a-In-Si-Zn-O (cation ratio In:Si:Zn = 67:27:6) | ML-r2SCAN+rVV10 (remark: a learned potential made the glass) | mass per unit volume 5.62 g/cm^3